These calculated values have been blurred a little, so none is exact

At the approximate hybrid DFT (HSE06) level, silicon on the carbon site paired with a fluorine interstitial defect in 4H-SiC shows a pairing energy (neutral pair from neutral constituents, > 0 is attractive) of 0.78 eV.
According to approximate hybrid DFT (HSE06), Hf on Al's site next to Si on Al's site in α-Al2O3 [R-3c] has a pairing energy ((Hf_Al–Si_Al)^{0} from Hf_Al^{+} + Si_Al^{-}, > 0 is attractive) of 2.77 eV.
At the approximate hybrid DFT (HSE06) level, carbon on the oxygen site paired with carbon on the oxygen site in m-HfO2 (remark: a level of C_O–C_O may be missing) shows a (-/2-) double acceptor level above the valence band of 3.77 eV.
At the approximate hybrid DFT (HSE06) level, a substitutional gallium dopant paired with a substitutional tin dopant in diamond cubic Si [Fd-3m] shows a pairing energy ((Ga_Si–Sn_Si)^{-} from Ga_Si^{-} + Sn_Si^{0}, > 0 is attractive) of -0.26 eV.